Source of all values: a machine-learned model estimating the named method's output, not calculations or measurements. Some random noise has been added.

This section concerns the Pt-Co pair (Pt$_{i}$–Co$_{i}$) in zinc-blende Si$_{0.5}$Ge$_{0.5}$ (an ordered alloy), whose E$_{bind}$ (neutral defects, positive = bound) in ML-estimated hybrid DFT (HSE06) is 1.0 eV.
For reference, the ML-estimated hybrid DFT (HSE06) pair binding energy (energy cost of separating the pair) for neutral defects for a vacancy of C next to Fe on Si's site in 4H-SiC (P63mc) is 3.31 eV.
The interfacial segregation energy obtained with ML-estimated DFT (r2SCAN) for Si on the Ge sublattice at the interface of Ge(111) with an overlayer of Zr2Rh (relaxed from COD 1524522) (remark: an idealized interface) is about 0.3 eV.
The ML-estimated r²SCAN+rVV10 work of adhesion (energy per area to part the interface into relaxed surfaces, leaving the impurity where the energy is lower) for the NiAl(110)-on-Li2O(110) interface carrying 2.3e14 Mg atoms per square centimetre (remark: this method failed a lab check: a work of adhesion's change between two substrates) is about 1.3 J/m^2.
The entry for TiN(001) covered first with a sheet density of 2.8e14 S atoms per cm² and then with W(110) (remark: not checked against measurements) records the ML-estimated DFT (r2SCAN) relaxed film-substrate work of separation as 0.2 J/m^2.
ML-estimated DFT (r2SCAN) | Ta at an interstitial site at the Si(001) face beneath a layer of HfN (remark: an idealized interface) | segregation energy (minimum dopant energy over interface sites minus its energy within the semiconductor) | about -2.4 eV
For an interstitial Pt atom added to a dopant-vacancy complex of composition S4V in diamond-cubic Ge (Fd-3m) (remark: all defects neutral), the incremental interstitial binding energy expected from ML-estimated hybrid DFT (HSE06) is 2.1 eV.
Going by ML-estimated hybrid DFT (HSE06), the total neutral-cluster binding energy for a monovacancy with two Zn and two Te substituted in its first shell in Ge (germanium) should be 6.71 eV.
For a single Cl atom replacing Se adjacent to Cr on the W sublattice in WSe2 monolayer, the ML-estimated hybrid DFT (HSE06) binding energy (neutral pair relative to its separate neutral parts, positive if bound) is 1.7 eV.
ML-estimated r²SCAN+rVV10 | polar orthorhombic hafnia-type HfO2(110) coated with Ir(111), with 1.4e15 Zr atoms per square centimetre at the boundary (remark: this method failed a lab check: a work of adhesion's change between two substrates) | relaxed separation energy per unit area | about 3.1 J/m^2
In ML-estimated hybrid DFT (HSE06), the pairing energy for neutral pair from neutral constituents (> 0 is attractive) associated with a substitutional Ru dopant paired with a substitutional Ta dopant in diamond cubic Si is 2.46 eV.
For reference, the ML-estimated DFT (r2SCAN) interface segregation energy for an interface between Au and Si(001) containing the As-on-Si substitution (remark: an idealized interface) is -0.92 eV.
Entry for an interstitial O atom at the interface that SiGe(001) forms with amorphous Dy0.9Si0.1O1.55 (remark: an idealized interface; a learned potential made the glass): ML-estimated DFT (r2SCAN) best-site segregation energy (interface minus semiconductor interior) = -0.6 eV.
Our ML-estimated DFT (r2SCAN) estimate of the relaxed separation work (lower of the values for leaving the impurity on the film or on the substrate) for the In(101)/Ta-terminated tungsten carbide-type TaN(0001) interface with 4.5 B atoms per square nanometre (remark: not checked against measurements) is 3.0 J/m^2.
ML-estimated DFT (r2SCAN) | substitutional Zn located at the Si(110)/Hf5Ge3 (Mn5Si3 type) boundary (remark: an idealized interface) | interface segregation energy (referenced to the dopant inside the semiconductor, negative if the best interface site attracts it) | about -2.6 eV
Here the segregation energy (energy change on moving the dopant from inside the semiconductor to its most stable interface site) for the Hf_i defect at the SiGe(001) face beneath a layer of RhO2 (remark: an idealized interface) is given by ML-estimated DFT (r2SCAN) as -3.5 eV.
Density functional theory with ML-estimated DFT (r2SCAN) puts the interface segregation energy (lowest-energy interface site minus semiconductor bulk site) for the ScSi/Ge(001) heterointerface hosting Zr at an interstitial site (remark: an idealized interface) at about -2.9 eV.
The ML-estimated r²SCAN+rVV10 prediction for the relaxed work of separation of the interface between Co(0001) and TiC(110) containing Mn at an areal density of 11.4 nm^-2 (remark: this method has passed no lab check, and failed one on pairs that react) is 3.9 J/m^2.
